{"formula": "Rb₃SrCd₂F₉", "sg": "P-3m1", "case": "at 300 K", "xc": "ML-r²SCAN", "lattice contribution to thermal conductivity in the isotopically pure limit [W/m-K]": 0.91}
{"formula": "amorphous SiO₂/HfO₂ with a mixed-oxide dipole layer (75% Sm, 25% Ta)", "xc": "ML-r²SCAN", "remark": "a learned potential made the glass; this method failed a lab check; the HfO2 is largely crystalline", "ΔVT [V]": -0.357}